Calculated results with some random noise added

compound & space group & system & method & remark & result \\
\hline
HfO2 & Pca21 & Ag migration by the interstitial mechanism, polar orthorhombic, charge 0, unpaired electrons: 1 & approximate r2SCAN & - & migration energy along [0 0 1] 0.99 eV \\
orthorhombic Si$_{2}$N$_{2}$O & Cmc2$_{1}$, No. 36 & magnesium interstitial migration, charge state +2 & approximate r2SCAN & - & migration energy along [0 0 1] 0.29 eV \\
Y3Al5O12 & Ia-3d & Ni migration by the interstitial mechanism, garnet, charge 0 & approximate HSE06 & - & 3D migration barrier 0.58 eV \\
CoSi2 & Fm-3m & Re migration by the vacancy mechanism, fluorite-type, on Co's site, paired with a vacancy of Co & approximate r2SCAN & - & 3D migration barrier 2.28 eV \\
InGaAs2 & P-4m2 & Br migration by the interstitial mechanism, ordered zinc-blende, charge +1 & approximate HSE06 & - & E$_{m}$ in the (0 0 1) plane 1.69 eV \\
θ-Al$_{2}$O$_{3}$ & C2/m, No. 12 & nitrogen interstitial migration, charge state -3 & approximate HSE06 & - & migration energy along [0 1 0] 1.27 eV \\
zinc-blende ZnTe & F$\bar{4}$3m, No. 216 & oxygen interstitial migration, charge state -2 & approximate r2SCAN & - & 3D migration barrier 2.08 eV \\
ZrO2 & P21/c & Ta migration by the vacancy mechanism, monoclinic, on Zr's site, paired with a vacancy of Zr, charge -3 & approximate r2SCAN & - & migration energy along [0 0 1] 3.45 eV \\
fluorite-type NiSi$_{2}$ & Fm$\bar{3}$m, No. 225 & phosphorus–vacancy pair moving on the silicon sublattice & approximate r2SCAN & - & 3D migration barrier 1.4 eV \\
BeO & P63mc & In migration by the vacancy mechanism, wurtzite, on Be's site, paired with a vacancy of Be, charge -1 & approximate r2SCAN & - & E$_{m}$ in the (0 0 1) plane 1.68 eV \\
tetragonal SnO & P4/nmm, No. 129 & sodium interstitial migration, charge state +1 & approximate HSE06 & - & E$_{m}$ in the (0 0 1) plane 0.33 eV \\
CaF2 & Fm-3m & Ga migration by the interstitial mechanism, fluorite-type, charge +3 & approximate r2SCAN & r2SCAN's barrier changed by -0.60 eV from the smaller supercell to the larger, so it may not be converged in the cell's size & 3D migration barrier 1.37 eV \\
zircon-type HfSiO$_{4}$ & I4$_{1}$/amd, No. 141 & sulfur interstitial migration, charge state +2 & approximate r2SCAN & - & migration energy along [0 0 1] 1.49 eV \\
GaSb & F-43m & Ge migration by the vacancy mechanism, zinc-blende, on Ga's site, paired with a vacancy of Ga, charge -2 & approximate r2SCAN & - & 3D migration barrier 1.83 eV \\
zinc-blende CdTe & F$\bar{4}$3m, No. 216 & copper–vacancy pair moving on the cadmium sublattice, charge state -3 & approximate r2SCAN & The guest and the vacancy have formal charges of one sign, so they may repel, and be kept together only by the definition & 3D migration barrier 1.15 eV \\
bixbyite In$_{2}$O$_{3}$ & Ia$\bar{3}$, No. 206 & palladium interstitial migration, charge state +2, unpaired electrons: 2 & approximate r2SCAN & The lowest form's or the saddle's largest moves, in the smaller cell and then in HSE06, add up to over 0.8 Å, so HSE06's value is less sure; If the spin changes on the way, to 0 unpaired electrons, the barrier in r2SCAN could be as low as 1.35 eV; If the spin changes on the way, to 0 unpaired electrons, the barrier in HSE06 could be as low as 1.25 eV & 3D migration barrier 1.83 eV \\
Co & P63/mmc & Sn migration by the vacancy mechanism, hcp, on Co's site, paired with a vacancy of Co & approximate r2SCAN & - & 3D migration barrier 0.92 eV \\
rutile SnO$_{2}$ & P4$_{2}$/mnm, No. 136 & hafnium–vacancy pair moving on the tin sublattice, charge state -4 & approximate r2SCAN & r2SCAN's barrier changed by -0.36 eV from the smaller supercell to the larger, so it may not be converged in the cell's size & migration energy along [0 0 1] 3.27 eV \\
rock-salt MgO & Fm$\bar{3}$m, No. 225 & fluorine–vacancy pair moving on the oxygen sublattice, charge state +1 & approximate HSE06 & At the highest saddle the closed shell isn't the lowest electronic state & 3D migration barrier 4.11 eV \\
wurtzite ZnO & P6$_{3}$mc, No. 186 & silicon interstitial migration, charge state +4 & approximate HSE06 & - & E$_{m}$ in the (0 0 1) plane 2.61 eV \\